Estimates, from a fitted model

# ML-estimated bulk modulus [GPa]; ML-estimated Debye temperature [K]; ML-estimated formation enthalpy [eV/atom]; ML-estimated linear expansion coefficient [10⁻⁶ K⁻¹]; ML-estimated mean atomic volume [Å^3]
Br1 Se1 Tb2 (space group C2/m) 52, 200, -1.9, 17, 26.1
In1 O3 Rh1 208, 427, -1.4, 7.9, 11.08
Cu12Ga14O33 128, 457, -1.7, 8, 10.74
S3 Sb8 41.2, 209, -0.15, 16, 27.2
Ba0.92Ni4Sb5.65Sn6.35 85, 266, -0.32, 14, 23.1
Lu1 N12 15.5, 221, 0.31, 25, 16.19
Mg0.68Ni0.32O (space group Fm-3m) 167, 790, -2.5, 11, 9.28
HfCoAs 176, 374, -0.8, 9, 14.93
Na3InF6 41.8, 356, -2.9, 27, 13.57
Hf1 O1 Te1 (space group P4/nmm) 49.1, 223, -2.3, 12, 20.0
F6 Sr1 Te1 37.4, 263, -2.9, 23, 14.87
NdZnO3 155, 416, -2.8, 12, 12.18
Al2 N4 Ni3 O16 58, 453, -1.2, 15, 11.39
K1 Mn2 O4 85, 397, -2.0, 15, 12.95
P2 Te1 27.2, 237, -0.05, 13, 24.8
Ge1 La1 Zr1 67, 265, -0.77, 10, 25.3
As3 In2 Na3 34.1, 222, -0.46, 25, 25.0
Ge1 S4 Sr2 39.0, 255, -1.6, 14, 25.3
Br2 Co1 O6 23.9, 246, -0.27, 29, 14.70
Ge24 Na4 58, 283, -0.02, 14, 22.2
Ta0.81W0.19 214, 275, -0.04, 6.5, 17.60
Al1 Ge1 Ho1 84, 345, -0.69, 13, 20.0
nickel pernitride (space group Pa-3) 227, 668, 0.22, 9, 8.13
Fe0.58Ir0.42 (space group Fm-3m) 219, 342, -0.09, 8, 13.31